Estimates for ideal, clean interfaces

Q: What does surrogate r2SCAN+rVV10 give for P42/mnm TaO2(110) on Fm-3m LiF(100) (remark: this method failed a lab check: work of separation)?
A: The ideal work of separation (W_sep) is 0.77 J m-2.

Task: estimate the surrogate r2SCAN+rVV10 result for Pm-3m HoTl(110) on Pm-3m HoMg(100).
Answer: ideal work of separation (W_sep) 1.99 J m-2

Q: What does surrogate r2SCAN+rVV10 give for rhombohedral RbIO3(11-20) with a fcc Cu(110) overlayer (remark: this method failed a lab check: work of separation)?
A: The ideal work of separation (W_sep) is 1.01 J m-2.

Task: estimate the surrogate r2SCAN+rVV10 result for hexagonal Hf3Al3C5(0001) with a CrB-type TaB(111) overlayer.
Answer: ideal work of separation (W_sep) 3.57 J m-2

Task: estimate the surrogate r2SCAN+rVV10 result for the Be(0001)/PbF2(111) (fluorite structure) interface (remark: this method failed a lab check: a work of adhesion's change between two substrates).
Answer: separation work 0.82 J m-2

Task: estimate the surrogate r2SCAN+rVV10 result for rhombohedral LaCuO2(01-12) with a trigonal CuScS2(11-20) overlayer.
Answer: ideal work of separation (W_sep) 1.17 J m-2

Task: estimate the surrogate r2SCAN+rVV10 result for orthorhombic ZrPtGe(100) with a fcc Cu(111) overlayer.
Answer: ideal work of separation (W_sep) 3.36 J m-2

Task: estimate the surrogate r2SCAN+rVV10 result for Pca21 ZrO2(100) on P4/nmm LiOH(001).
Answer: ideal work of separation (W_sep) 0.95 J m-2

Q: What does surrogate r2SCAN+rVV10 give for orthorhombic KO(110) with a cubic RbF(100) overlayer?
A: The ideal work of separation (W_sep) is 0.34 J m-2.

Task: estimate the surrogate r2SCAN+rVV10 result for orthorhombic Cu2SnTe3(101) with a fcc Pd(110) overlayer.
Answer: ideal work of separation (W_sep) 2.61 J m-2

Task: estimate the surrogate r2SCAN+rVV10 result for orthorhombic CoGe2(201) with a B2 TiRe(110) overlayer.
Answer: ideal work of separation (W_sep) 4.38 J m-2

Q: What does surrogate r2SCAN+rVV10 give for hexagonal TaB2(0001) with a tetragonal Co2B(110) overlayer?
A: The ideal work of separation (W_sep) is 5.38 J m-2.

Q: What does surrogate r2SCAN+rVV10 give for P21/m NbSe3(10-1) on P63/mmc Pt2Si3(0001)?
A: The ideal work of separation (W_sep) is 0.82 J m-2.

Q: What does surrogate r2SCAN+rVV10 give for trigonal Ag2F(01-11) with a hexagonal Pr(0001) overlayer?
A: The ideal work of separation (W_sep) is 2.78 J m-2.

Q: What does surrogate r2SCAN+rVV10 give for fcc Rh(111) with a tetragonal Pd4Se(001) overlayer?
A: The ideal work of separation (W_sep) is 3.55 J m-2.

Task: estimate the surrogate r2SCAN+rVV10 result for cubic GaN(100) with an orthorhombic Nb5B6(010) overlayer (remark: this method failed a lab check: work of separation).
Answer: ideal work of separation (W_sep) 5.44 J m-2

Task: estimate the surrogate r2SCAN+rVV10 result for rock-salt NdN(100) with a rhombohedral Ni3Se2(10-11) overlayer (remark: this method failed a lab check: work of separation).
Answer: ideal work of separation (W_sep) 1.28 J m-2

Q: What does surrogate r2SCAN+rVV10 give for P213 CoSi(111) on P-62m Pd2Si(0001)?
A: The ideal work of separation (W_sep) is 4.26 J m-2.

Q: What does surrogate r2SCAN+rVV10 give for rhombohedral GeSb2Te4(0001) with a cubic V3Si(111) overlayer (remark: this method failed a lab check: work of separation)?
A: The ideal work of separation (W_sep) is 2.71 J m-2.

Task: estimate the surrogate r2SCAN+rVV10 result for tetragonal SrWO4(001) with a cubic Mo3Si(100) overlayer (remark: this method failed a lab check: work of separation).
Answer: ideal work of separation (W_sep) 1.01 J m-2

Q: What does surrogate r2SCAN+rVV10 give for Os(0001) on Li2O(111) (antifluorite structure) (remark: this method failed a lab check: a work of adhesion's change between two substrates)?
A: The separation work is 0.84 J m-2.

Q: What does surrogate r2SCAN+rVV10 give for Fd-3m YPt2(111) on P63mc BeO(0001)B (remark: this method failed a lab check: work of separation)?
A: The ideal work of separation (W_sep) is 2.91 J m-2.

Task: estimate the surrogate r2SCAN+rVV10 result for Pm-3m Pd3Sn(100) on Fd-3m Ti2C(100).
Answer: ideal work of separation (W_sep) 3.67 J m-2

Task: estimate the surrogate r2SCAN+rVV10 result for the Ag(001)/LaInO3(010) (orthorhombic perovskite structure) interface (remark: this method failed a lab check: a work of adhesion's change between two substrates).
Answer: separation work 1.62 J m-2

Task: estimate the surrogate r2SCAN+rVV10 result for orthorhombic W2C(101) with a cubic Fe(110) overlayer.
Answer: ideal work of separation (W_sep) 4.43 J m-2

Task: estimate the surrogate r2SCAN+rVV10 result for MoSi2-type TaNi2(001) with a fluorite-type PtIn2(111) overlayer.
Answer: ideal work of separation (W_sep) 2.68 J m-2

Task: estimate the surrogate r2SCAN+rVV10 result for monoclinic GaTe(20-1) with a tetragonal Cu2ZnSiTe4(001) overlayer.
Answer: ideal work of separation (W_sep) 0.23 J m-2

Q: What does surrogate r2SCAN+rVV10 give for orthorhombic MgB7(010) with a cubic InP(110) overlayer?
A: The ideal work of separation (W_sep) is 2.66 J m-2.

Q: What does surrogate r2SCAN+rVV10 give for cubic CsH(110) with a cubic TaN(100) overlayer (remark: this method failed a lab check: work of separation)?
A: The ideal work of separation (W_sep) is 0.4 J m-2.

Q: What does surrogate r2SCAN+rVV10 give for Rh(001) on TaN-ended Ta2N(11−21) (ε-Fe2N structure) (remark: this method has passed no lab check, and failed one on pairs that react)?
A: The separation work is 5.67 J m-2.

Task: estimate the surrogate r2SCAN+rVV10 result for WC-type MoP(10-11) with a tetragonal TiGa3(101) overlayer.
Answer: ideal work of separation (W_sep) 3.05 J m-2

Task: estimate the surrogate r2SCAN+rVV10 result for fluorite-type RaF2(111) with a cubic GaAs(110) overlayer.
Answer: ideal work of separation (W_sep) 0.71 J m-2